Estimates, from a fitted model

# ML-estimated highest zone-centre phonon frequency [cm⁻¹]; ML-estimated modulus of compression [GPa]
Ni2As0.3P1.7O7: 1200 122
tetragonal Ni1 O4 Tb2 (I4/mmm): 680 154
Li2 Nd2 O10 Ti3: 860 136
Ca1 Ge4 Ni3 O12: 820 193
BaFe2As1.8P0.2: 310 71
Ba2 Cu1 O6 S1: 1100 66
Pt1 S3 Zn1: 370 71
Ge5 K1 Nd2 Ni2: 270 74
O11 Si4 Y2: 1100 95
O15 P6 Sn1 Ta2: 1200 27.2
Ti2FeO4: 660 166
Sr2CoWS6 (Fm-3m): 430 70
Cl7 Ga1 Te1: 400 10.0
S4 Tm1 V1: 470 58
C8H16Au2B8Fe: 3000 24.4
Be1 O9 Sb2 Sr3: 880 133